Estimates, from a fitted model

For each compound: ML-estimated forbidden gap [eV]; ML-estimated polycrystalline bulk modulus [GPa]; ML-estimated static permittivity; ML-estimated enthalpy of formation [eV atom⁻¹]; ML-estimated Debye temperature Θ_D [K]
GdO(BrO3) | 4.9, 63, 9.6, -1.5, 292
Sr2Ni2SO7 | 3.7, 92, 9.6, -2.2, 418
ZnTm2Te4 (Pnma) | 1.0, 40.8, 13.7, -1.2, 180
Na2ZnS2 | 3.6, 34.9, 9.1, -1.2, 309
CsCdAsSe4 | 2.0, 16.8, 9.5, -0.61, 143
B3PO6 (C2) | 6.8, 29.2, 4.96, -2.4, 425
SrSiP2 | 1.9, 61, 15.3, -0.9, 330
Li6Zr2S7 | 2.5, 43.2, 20.5, -1.7, 390
Cu0.6192Ga0.615Ge0.38Ag0.0258S2 | 2.4, 64, 9.5, -0.65, 323
Zn1.21Mg0.79TaN3 | 2.6, 143, 16.0, -0.9, 408
Sr0.8Sm0.2CaGe (Pnma) | 0.8, 39.0, 24.4, -0.69, 270
InCuSO | 1.5, 87, 19.0, -1.0, 272
Sr3Li6Be2P6O23 | 7.8, 74, 7.5, -2.9, 545
CrSb0.3V0.7Se4 (C2/m, #12) | 0.44, 43.0, 19.2, -0.61, 216
Li2PtWS6 | 1.5, 32.8, 10.8, -0.79, 228
Ga1.01Cu1.7Se1.3 | 1.4, 67, 12.2, -0.43, 248